These calculated values have been blurred a little, so none is exact.

This section concerns In on Hf's site next to Sc on Hf's site in monoclinic HfO2 (P21/c), whose association energy (> 0 is attractive) for neutral defects in approximate HSE06 is 0.29 eV.
With approximate HSE06, the association energy (> 0 is attractive) for neutral defects for In on Ga's site next to interstitial Ga in β-Ga2O3 (C2/m) is about 0.2 eV.
The association energy (> 0 is attractive) for neutral defects that approximate HSE06 assigns to V_O-Sc_Ti in antiferrodistortive strontium titanate (remark: sensitive to the host's soft mode; the perfect host can distort, which the reference lacks) is about 2.99 eV.
If you need the association energy (> 0 is attractive) for neutral defects for O_N-B_Ga in wurtzite gallium nitride, approximate HSE06 gives about 0.29 eV.
The association energy (> 0 is attractive) for neutral defects obtained with approximate HSE06 for Ga on Ge's site next to Ga on Ge's site in rutile GeO2 (P42/mnm) is about 0.46 eV.
The table lists the approximate HSE06 association energy (> 0 is attractive) for neutral defects for F on O's site next to F on O's site in monoclinic ZrO2 (P21/c) as about -0.34 eV.
For Hᵢ-V_Si in HfSiO₄ (hafnium silicate) (I4₁/amd, No. 141) (remark: the host may rearrange around v_Si–H_i(0); v_Si(0) can rearrange into a lower defect; v_Si can rearrange into a lower defect), we find the approximate HSE06 association energy (> 0 is attractive) for neutral defects to be 6.53 eV.
For the association energy (> 0 is attractive) for neutral defects of P on Si's site next to Si on Hf's site in HfSiO4 (I41/amd), approximate HSE06 yields about 2.33 eV.
The approximate HSE06 result for the association energy (> 0 is attractive) for neutral defects of Zn_Si-Bi_Si in diamond cubic silicon (Fd3̄m, No. 227) is about 1.48 eV.
The approximate HSE06 association energy (> 0 is attractive) for neutral defects for Ta on Zr's site next to a vacancy of Zr in monoclinic ZrO2 (P21/c) (remark: the host may rearrange around Ta_Zr–v_Zr(0); the host may rearrange around v_Zr(0); v_Zr can rearrange into a lower defect) is 3.0 eV.
